Estimates for ideal, clean interfaces

hexagonal NbB<sub>2</sub> (11-20)/triclinic HfZrO<sub>4</sub> (001) [baddeleyite (001)] interface by ML-predicted r2SCAN+rVV10 (remark: this method failed a lab check: work of separation) => work of separation 1.8 J/m²
cubic TiN (100)/orthorhombic Ti<sub>2</sub>Se (100) interface by ML-predicted r2SCAN+rVV10 => work of separation 2 J/m²
monoclinic Cu<sub>2</sub>GeSe<sub>3</sub> (010)/cubic Cu<sub>3</sub>VS<sub>4</sub> (110) interface by ML-predicted r2SCAN+rVV10 => work of separation 0.8 J/m²
Fd-3m Bi2Ru2O7(110) on Pm-3m YZn(110) by ML-predicted r2SCAN+rVV10 => work of separation 4.4 J/m²
trigonal Ni<sub>2</sub>In<sub>3</sub> (10-10)/cubic NaBr (100) interface by ML-predicted r2SCAN+rVV10 (remark: this method failed a lab check: work of separation) => work of separation 0.4 J/m²
Pm-3m NbIr3(110) on I4/mmm HfH2(112) by ML-predicted r2SCAN+rVV10 => work of separation 4.1 J/m²
tetragonal Ta<sub>2</sub>B (001)/tetragonal In (101) interface by ML-predicted r2SCAN+rVV10 => work of separation 2.6 J/m²
tetragonal LaOBr (001)/cubic CsPbBr<sub>3</sub> (100) interface by ML-predicted r2SCAN+rVV10 => work of separation 0.3 J/m²
Im-3m Mo(100) on Fm-3m HoTe(100) by ML-predicted r2SCAN+rVV10 => work of separation 2.7 J/m²
tetragonal FePt (001)/orthorhombic LaRh (001) interface by ML-predicted r2SCAN+rVV10 => work of separation 3.3 J/m²
rhombohedral RbLuS<sub>2</sub> (10-14)/orthorhombic Ag<sub>2</sub>SO<sub>4</sub> (011) interface by ML-predicted r2SCAN+rVV10 => work of separation 0.9 J/m²
hexagonal NbAu<sub>2</sub> (11-20)/rhombohedral RbDyO<sub>2</sub> (10-11) interface by ML-predicted r2SCAN+rVV10 (remark: this method failed a lab check: work of separation) => work of separation 1.2 J/m²
rhombohedral PtTe (0001)/tetragonal MoSi<sub>2</sub> (110) interface by ML-predicted r2SCAN+rVV10 => work of separation 1.3 J/m²
P42/mnm RuO2(110) on Pm-3m SrTiO3(100) by ML-predicted r2SCAN+rVV10 (remark: this method failed a lab check: work of separation) => work of separation 1.6 J/m²
tetragonal CuBSe<sub>2</sub> (110)/rhombohedral CuGaO<sub>2</sub> (01-12) interface by ML-predicted r2SCAN+rVV10 => work of separation 0.5 J/m²
orthorhombic CoGe<sub>2</sub> (110)/tetragonal Cs<sub>2</sub>HgO<sub>2</sub> (110) interface by ML-predicted r2SCAN+rVV10 (remark: this method failed a lab check: work of separation) => work of separation 1 J/m²
Pnma La2TiO5(001) on F-43m ZnTe(110) by ML-predicted r2SCAN+rVV10 => work of separation 0.6 J/m²
tetragonal GeO<sub>2</sub> (100)/rhombohedral KNdTe<sub>2</sub> (10-11) interface by ML-predicted r2SCAN+rVV10 => work of separation 0.6 J/m²
I4/mcm Co2B(110) on P-3m1 Ni2In3(10-10) by ML-predicted r2SCAN+rVV10 => work of separation 3.3 J/m²
cubic ScAl<sub>3</sub> (110)/cubic YIr<sub>2</sub> (100) interface by ML-predicted r2SCAN+rVV10 => work of separation 3.8 J/m²
Im-3m Na(110) on Pm-3m ThTe(111) by ML-predicted r2SCAN+rVV10 => work of separation 0.6 J/m²
hexagonal NbN (10-10)/trigonal Ni<sub>2</sub>In<sub>3</sub> (0001) interface by ML-predicted r2SCAN+rVV10 => work of separation 1.2 J/m²
Fm-3m NbC(100) on P-3m1 CaI2(0001) by ML-predicted r2SCAN+rVV10 (remark: this method failed a lab check: work of separation) => work of separation 0.3 J/m²
tetragonal Pd<sub>4</sub>S (001)/orthorhombic Cr<sub>3</sub>C (011) interface by ML-predicted r2SCAN+rVV10 => work of separation 4.4 J/m²
P63/mmc Ti2AlN(0001) on Fm-3m CaF2(111) by ML-predicted r2SCAN+rVV10 (remark: this method failed a lab check: work of separation) => work of separation 0.8 J/m²
I41md TaP(101) on Pm-3m MgAu(111) by ML-predicted r2SCAN+rVV10 => work of separation 2.2 J/m²
cubic Cu (110)/cubic HoHg (111) interface by ML-predicted r2SCAN+rVV10 => work of separation 2.8 J/m²
Pnma Ni2Ge(001) on P63/mmc Mg(10-11) by ML-predicted r2SCAN+rVV10 => work of separation 3 J/m²
cubic LaPd<sub>3</sub> (110)/tetragonal BaSe<sub>3</sub> (100) interface by ML-predicted r2SCAN+rVV10 (remark: this method failed a lab check: work of separation) => work of separation 2 J/m²
orthorhombic SrBi<sub>2</sub>Ta<sub>2</sub>O<sub>9</sub> (100)/cubic GaAs (100) interface by ML-predicted r2SCAN+rVV10 => work of separation 1.7 J/m²
orthorhombic CaAg (001)/rhombohedral HgIn (10-14) interface by ML-predicted r2SCAN+rVV10 => work of separation 1.8 J/m²
hexagonal TaSi<sub>2</sub> (10-11)/tetragonal MoO<sub>2</sub> (001) interface by ML-predicted r2SCAN+rVV10 => work of separation 2.3 J/m²